Surrogate-model predictions

Crystal & Functional & Remark & Ideal work of separation [J/m2] \\
\hline
film of In(001) (I4/mmm) on CdAs2(100) (I4_122) & estimated r2SCAN+rVV10 & this method failed a lab check: work of separation & 0.96 \\
Pm-3m TaIr3(110) on P4/nmm CuMnAs(001) & estimated r2SCAN+rVV10 & - & 4.36 \\
film of PrHg(111) (Pm-3m) on CaIn2P2(0001) (P6_3/mmc) & estimated r2SCAN+rVV10 & this method failed a lab check: work of separation & 1.95 \\
film of Co2FeSi(100) (Fm-3m) on ScGe2(010) (Cmcm) & estimated r2SCAN+rVV10 & - & 3.73 \\
film of AlGaAs2(100) (P-4m2) [zincblende (110)] on LaSF(001) (P4/nmm) & estimated r2SCAN+rVV10 & - & 0.5 \\
film of Al(111) (Fm-3m) on RbLuO2(0001) (R-3m) & estimated r2SCAN+rVV10 & this method failed a lab check: work of separation & 0.38 \\
Sn(100) coating on aluminium diboride-type YB2(10−11) & estimated r2SCAN+rVV10 & this method has passed no lab check, and failed one on pairs that react & 1.93 \\
film of ScTaO4(010) (P2/c) on SrZrN2(10-14) (R-3m) & estimated r2SCAN+rVV10 & - & 1.22 \\
Ga(010) coating on rock salt-type KCl(001) & estimated r2SCAN+rVV10 & this method failed a lab check: a work of adhesion's change between two substrates & 0.27 \\
film of In(001) (I4/mmm) on Sb2Te(0001) (P-3m1) & estimated r2SCAN+rVV10 & - & 0.5 \\
AgMg(110) coating on molybdite-type MoO3(100) & estimated r2SCAN+rVV10 & this method failed a lab check: a work of adhesion's change between two substrates & 2.13 \\
film of ZrB12(100) (Fm-3m) on Cr5B3(001) (I4/mcm) & estimated r2SCAN+rVV10 & - & 6.19 \\
film of MgSe2(100) (Pa-3) on BiF3(010) (Pnma) & estimated r2SCAN+rVV10 & - & 0.71 \\
Fm-3m TiC(100) on P4132 Nb3Al2C(100) & estimated r2SCAN+rVV10 & - & 3.35 \\
Pm-3m VIr3(111) on P63/mmc InSe(0001) & estimated r2SCAN+rVV10 & this method failed a lab check: work of separation & 1.07 \\
film of InP(100) (F-43m) on NiCl2(0001) (R-3m) & estimated r2SCAN+rVV10 & - & 0.26 \\
film of Tm(0001) (P6_3/mmc) on YAg(111) (Pm-3m) & estimated r2SCAN+rVV10 & - & 2.46 \\
P4/mmm NbRu(110) on Pmn21 Cu2HgSiS4(110) & estimated r2SCAN+rVV10 & this method failed a lab check: work of separation & 2.1 \\
film of MnAl(001) (P4/mmm) on FePt(100) (P4/mmm) & estimated r2SCAN+rVV10 & - & 5.06 \\
film of TmMg(110) (Pm-3m) on TiS2(0001) (P-3m1) & estimated r2SCAN+rVV10 & this method failed a lab check: work of separation & 2.58 \\
Os(0001) coating on β-YF3-type YF3(010) & estimated r2SCAN+rVV10 & this method failed a lab check: a work of adhesion's change between two substrates & 0.44 \\
film of Mo5Ge3(101) (I4/mcm) on SrAg5(11-21) (P6/mmm) & estimated r2SCAN+rVV10 & - & 2.53 \\
film of Ta2Se(001) (P4/nmm) on Co(110) (Fm-3m) & estimated r2SCAN+rVV10 & - & 1.39 \\
Fm-3m Pb(100) on Pm-3m LaPd3(111) & estimated r2SCAN+rVV10 & - & 1.9 \\